Surrogate-model predictions

orthorhombic ZrTe5(010) deposited on hexagonal PtSb(10-10); surrogate r2SCAN+rVV10; work of separation (WoS) 0.26 J m-2
hexagonal Hf3Al3C5(0001) deposited on body-centered cubic Na(100); surrogate r2SCAN+rVV10; work of separation (WoS) 0.95 J m-2